# Estimates from a network trained on simulations (not calculations)

Q: What does ML-DFT-r2SCAN give for the (001) FeSn22SbO48 surface in Cmm2?
A: The surface energy γ is 1.47 J m⁻².

Q: What does ML-DFT-r2SCAN give for the (113) surface of YSc2InC in P4/mmm?
A: The surface energy γ is 1.70 J m⁻².

Q: What does ML-DFT-r2SCAN give for the (20-1) surface of Li2Ra2GaTe5 in P21?
A: The surface energy γ is 0.31 J m⁻².

Q: What does ML-r2SCAN+rVV10 give for the (001) surface of InPb2Br5 in I4/mcm?
A: The surface energy γ is 0.23 J m⁻².